A fitted model's guesses for possibly hypothetical materials:

Calculations on a neutral $\mathrm{V_{Na}}$ center in Ba$_2$NaO$_{10}$P$_2$Y (P2$_1$/m, #11) (Na-rich conditions) with ML-r²SCAN yield a defect formation energy of 4.73 eV.

Calculations on the Ca$_3$Au/c-BN(001) metal-semiconductor junction with ML-r²SCAN with HSE06 band edges (remark: this method failed a lab check) yield an electron barrier of 3.22 eV.

With ML-r²SCAN, we obtain for intermetallic Ca$_5$CuGa$_4$ (P4/mmm, #123) a shear modulus of 26.1 GPa.

Calculations on the junction between In$_x$Ga$_{1-x}$As (x = 0.6875) and Hg$_x$Mg$_{1-x}$Se (x = 0.3125), (001) orientation, at the in-plane lattice constant of GaSb with ML-HSE06 + spin-orbit coupling (remark: this method failed a lab check) yield an electron barrier from the first layer into the second of 0.56 eV.

Calculations on the interface between Pt(111) and N-terminated Ta$_2$N(0001) with ML-r²SCAN+rVV10 (remark: this method failed a lab check) yield a work of separation of 2.25 J/m².

Calculations on Cu$_2$O$_4$Si (P2$_1$/c, #14) with ML-r²SCAN, quasi-harmonic to first order yield a mean linear thermal expansion at 300 K by r2SCAN of 8.2 10⁻⁶/K.

With ML-r²SCANh, we obtain for TaNb2N3O3 (I4/mmm) a static permittivity of 67.

With ML-r²SCAN, we obtain for La5Bi4Te (I4/m) a resistivity at 300 K of 30.9 μΩ cm.

With ML-r²SCAN+rVV10 with HSE06 band edges, we obtain for 1L-PtTe$_2$ contacted by Pt(110) (remark: this method failed a lab check) an electron barrier of 1.02 eV.

With ML-r²SCAN, we obtain for the (010) face of actinium tantalum tungsten oxide Ac$_7$Ta$_3$W$_4$O$_{30}$ (P$\bar{1}$, #2) a surface energy of 0.71 J/m².

With ML-r²SCAN+rVV10, we obtain for a-Si-Al-O-N (cation ratio Si:Al = 89:11, N/(N+O) = 0.48) (remark: a learned potential made the glass) a Young's modulus of 163 GPa.

Calculations on a $\mathrm{V_{O}}$ center in MnO$_{10}$Si$_2$Sr$_2$Te (P3, #143) with ML-DD-RSH-CAM (remark: further charges may be stable) yield a transition level above valence band (+1/0) of 3.01 eV.